Estimated by a model fitted to DFT

formula & space group & case & functional & remark & result \\
\hline
zinc-blende InP & F-43m & P_In-Cu_i complex & ML-predicted HSE06 & - & binding energy with pair and constituents neutral 0.72 eV \\
α-quartz SiO2 & - & Mg on the Si sublattice as a nearest neighbour of an interstitial Na atom & ML-predicted HSE06 & - & fixed-charge binding energy for Mg_Si(-1) + Na_i(+1) → Mg_Si–Na_i(0) 1.67 eV \\
wurtzite AlN & P63mc & Ag_Al substitution paired with substitutional Zn on the Al sublattice & surrogate HSE06 & - & neutral-state association energy 0.33 eV \\
La2O3 & - & interstitially diffusing C [0], hexagonal & ML-estimated r2SCAN & - & migration barrier 1.55 eV \\
romarchite (SnO) & - & Fe substituting for Sn and Ge on the Sn sublattice side by side & estimated HSE06 & shallow levels aren't counted & transition level above valence band (+1/0) 0.38 eV \\
monoclinic HfO2 & P21/c & Li interstitial directly beside the N interstitial & estimated HSE06 & - & binding energy associated with Li_i(+1) + N_i(-1) → Li_i–N_i(0) 0.64 eV \\
alpha-GaN & - & B at a site normally held by Ga and Ta on the Ga sublattice on neighbouring sites & ML-estimated HSE06 & shallow levels aren't counted & +2/+1 level, VBM-referenced 2.51 eV \\
SrTiO3 & - & F_O–V_O pair, q = +3, tetragonal & estimated r2SCAN & - & long-range migration barrier 0.71 eV \\
zinc-blende ZnTe & - & Sc on Zn's site next to interstitial Ni & surrogate HSE06 & - & complex binding energy for total charge +1 0.21 eV \\
Si & - & substitutional In atom next to the vanadium interstitial & estimated hybrid DFT (HSE06) & - & binding energy for EF at the VBM (energy cost of separating the pair) 0.98 eV \\
BN & F-43m & Ge migration by the interstitial mechanism, zinc-blende, charge -2 & surrogate r2SCAN & - & rate-limiting migration barrier 2.46 eV \\
4H-SiC & P63mc & Ga_Si-Te_C complex & ML-HSE06 & - & binding energy for Ga_Si(-1) + Te_C(0) → Ga_Si–Te_C(-1) 0.39 eV \\